Approximate values from a learned model (not first-principles results).

Q: What does ML-r²SCAN with HSE06 band edges give for Cl on S's site in SrSc2S4 (space group Pnma) (remark: further charges may be stable)?
A: The (0/+1) level relative to the valence band maximum is 2.33 eV.

Task: estimate the ML-DD-RSH-CAM result for an I dopant on a Te site in Rb2Te3 (space group No. 62) (remark: further charges may be stable).
Answer: (0/+1) level relative to the valence band maximum 0.73 eV

Q: What does ML-hybrid DFT (HSE06) give for Y on the Tl site in TlYTe2 (space group No. 166) (remark: further charges may be stable)?
A: The (0/+1) level relative to the valence band maximum is 0.93 eV.

Task: estimate the ML-hybrid DFT (HSE06) result for an Ir dopant on a H site in C7H5CuN6S (space group No. 14) (remark: further charges may be stable).
Answer: (0/+1) level relative to the valence band maximum 0.39 eV

Task: estimate the ML-DD-RSH-CAM result for a F monovacancy in SrMgF4 (space group No. 63) (remark: further charges may be stable).
Answer: (0/+1) level relative to the valence band maximum 8.97 eV

Q: What does ML-r²SCAN with HSE06 band edges give for Te on Bi's site in Sr2YBiO6 (space group Pn-3) (remark: further charges may be stable)?
A: The (0/+1) level relative to the valence band maximum is 3.36 eV.

Q: What does ML-hybrid DFT (HSE06) give for a Se monovacancy in CdSe (space group No. 216) (remark: further charges may be stable)?
A: The (0/+1) level relative to the valence band maximum is 1.13 eV.

Q: What does ML-r²SCAN with HSE06 band edges give for Ir vacancy in Sr3Sc2IrO9 (space group P-3m1) (remark: further charges may be stable)?
A: The (0/+1) level relative to the valence band maximum is 1.07 eV.

Task: estimate the ML-r²SCAN+rVV10 with HSE06 band edges result for S on Cl's site in BeCl2 (space group Ibam) (remark: further charges may be stable).
Answer: (0/+1) level relative to the valence band maximum 1.32 eV

Task: estimate the ML-hybrid DFT (HSE06) result for As on S's site in GeSiS4 (space group I-4) (remark: further charges may be stable).
Answer: (0/+1) level relative to the valence band maximum 0.98 eV

Task: estimate the ML-r²SCAN+rVV10 with HSE06 band edges result for an Al dopant on a Mg site in Cs3Mg2CdCl9 (space group No. 164) (remark: further charges may be stable).
Answer: (0/+1) level relative to the valence band maximum 4.17 eV

Task: estimate the ML-DD-RSH-CAM result for N on the P site in H12B3P2N (space group No. 38) (remark: further charges may be stable).
Answer: (0/+1) level relative to the valence band maximum 2.07 eV